Predictions of a model fitted to DFT

We ran ML-r2SCAN+rVV10 and r2SCAN on Ta2Ag3Bi3F22 (space group R-3m) and found that its highest polar longitudinal frequency is 654 cm-1.
We ran ML-r2SCAN+rVV10 and r2SCAN on MgSc2Pb3Se4S3 (space group P-1) and found that its highest polar longitudinal frequency is 336 cm-1.
We ran ML-HSE06 on Cs7AlP2S12 (space group P-1) and found that its birefringence is 0.063.
When NiPdCuGa (space group Pmmm) is calculated with ML-r2SCAN, the elastic constant (C13) is 153 GPa.